Estimates, from a fitted model

# ML-estimated ionisation energy [eV]; ML-estimated thermal conductivity k [W/(cm K)]
Li4Ca2Mg(GeN3)2 = 3.8 0.0420
Zn₂O = 5.9 0.083
Nd₃RuS₃I₃Br₃ = 6.0 0.0073
I4̄2d AgHoSe₂ = 6.2 0.0089
fluorine = 11.6 0.0233
Tl₃In₄SbSe₉ = 5.6 0.00388
ZrS₀.₄₈Se₁.₅₂ = 6.4 0.052
K₈TeAs₄ = 2.6 0.0083
platinum diiodide = 5.7 0.0254
HfS₁.₂₆Se₀.₇₄ = 6.6 0.060